Compound & Space group & Functional & Refractive index at 589 nm (across c) \\
\hline
rhombohedral MnCdBi$_2$O$_6$ & R3 & ML-r²SCAN+U shifted to the HSE06 gap & 2.73 \\
tetragonal MoTiCrO$_6$ & P$\bar{4}$2$_1$m & ML-r²SCAN+U shifted to the HSE06 gap & 2.98 \\
LiKCa$_{2}$Cl$_{6}$ & No. 146 & ML-r²SCAN+rVV10 shifted to the HSE06 gap & 1.65 \\
rhombohedral UO$_2$F$_2$ & R$\bar{3}$m & ML-r²SCAN+rVV10 shifted to the HSE06 gap & 1.70 \\
rhombohedral La$_3$Rb$_4$SbSe$_8$ & R$\bar{3}$m & ML-r²SCAN+rVV10 shifted to the HSE06 gap & 2.76 \\
tetragonal CoNiMg$_{30}$O$_{32}$ & P4/mmm & ML-r²SCAN+U shifted to the HSE06 gap & 1.72 \\
trigonal BeBiIO$_6$ & P312 & ML-r²SCAN shifted to the HSE06 gap + SOC & 2.25 \\
tetragonal NpTlKF$_6$ & P$\bar{4}$2m & ML-r²SCAN shifted to the HSE06 gap & 1.55 \\
Ra3MgCdH12 & P-3m1 & ML-r²SCAN shifted to the HSE06 gap + SOC & 2.15 \\
rhombohedral Au$_3$InF$_{12}$ & R$\bar{3}$c & ML-r²SCAN shifted to the HSE06 gap & 1.66 \\
tetragonal BiCaS$_2$Br & P4/nmm & ML-r²SCAN+rVV10 shifted to the HSE06 gap & 3.84 \\
LiAc(CN2)2 & I422 & ML-r²SCAN shifted to the HSE06 gap & 1.94 \\
tetragonal Fe$_2$Ge$_3$ & P$\bar{4}$c2 & ML-r²SCAN shifted to the HSE06 gap & 5.24 \\
CdNi2O4 & I41/a & ML-r²SCAN+U shifted to the HSE06 gap & 3.16 \\
tetragonal Mg$_2$Cs$_2$SbP & P4mm & ML-r²SCAN+rVV10 shifted to the HSE06 gap & 3.04 \\
hexagonal LaSrKF$_6$ & P$\bar{6}$ & ML-r²SCAN shifted to the HSE06 gap & 1.51 \\
Ba5Bi2Se2S6 & P-3m1 & ML-r²SCAN shifted to the HSE06 gap + SOC & 3.31 \\
tetragonal PtTlF$_3$ & I4/mcm & ML-r²SCAN shifted to the HSE06 gap & 2.13 \\
rhombohedral Ba$_4$IBr$_2$ClF$_4$ & R3m & ML-r²SCAN+rVV10 shifted to the HSE06 gap & 1.79 \\
tetragonal VFrK$_2$OF$_5$ & I4mm & ML-r²SCAN+U shifted to the HSE06 gap & 1.52 \\
tetragonal SnHfGdF$_{10}$ & I$\bar{4}$ & ML-r²SCAN shifted to the HSE06 gap & 1.59 \\
Cs2KTaSe4 & I-42m & ML-r²SCAN+rVV10 shifted to the HSE06 gap & 2.24 \\
Li5CuO2Te & P4/mmm & ML-r²SCAN shifted to the HSE06 gap & 2.17 \\
rhombohedral NbGaMg$_2$O$_6$ & R3 & ML-r²SCAN+U shifted to the HSE06 gap & 2.06 \\